PbSn2Ge (No. 122) / ML-r²SCAN (remark: without LO-TO splitting) / highest Γ-point phonon frequency: 203 cm⁻¹
LiZrIrAl (F-43m) / ML-r²SCAN / predicted bandgap: 0.00 eV
Ge0.9Y0.1O1.95 on a WSe2 monolayer substrate / ML-r²SCAN with hybrid band edges (remark: a learned potential made the glass; this method failed a lab check) / conduction-band offset ΔEc (barrier for electrons): -0.10 eV
Cu8InGa7O16 (No. 12), indium self-interstitial (In_{i}), in the growth regime where the defect forms most readily / ML-r²SCAN with HSE06 band edges (remark: further charges may be stable) / defect formation energy at mid-gap: 4.86 eV
IrNb/HfO2 interface / ML-r²SCAN (remark: a learned potential made the glass; this method failed a lab check) / metal gate effective work function: 3.97 eV
triclinic CaGe2O5, lanthanum substituting for calcium (La_{Ca}) / ML-HSE06 (remark: further charges may be stable) / trap level Et − Ev (+1/0): 4.63 eV
Ba24MgZr5O36 (No. 2) / ML-HSE06 / predicted bandgap: 2.31 eV
D03 LaMg3(111)/cubic CdF2(111) Schottky contact / ML-r²SCAN+rVV10 with HSE06 band edges (remark: this method failed a lab check) / ΦBn: 0.04 eV
Sr3W2O9 (No. 15), fluorine substituting for oxygen (F_{O}), in the growth regime where the defect forms most readily / ML-r²SCAN with HSE06 band edges (remark: further charges may be stable) / defect formation energy at mid-gap: -0.70 eV
CaCu2O4 (No. 141) / ML-r²SCAN+rVV10 (remark: without LO-TO splitting) / highest Γ-point phonon frequency: 693 cm⁻¹
La2C2Se (No. 15), (110) surface / ML-r²SCAN / workfunction: 2.70 eV
Mg2MnP2O7 (No. 2), (10-1) surface, from the bulk band edges / ML-r²SCAN+U / E_vac − E_VBM: 6.01 eV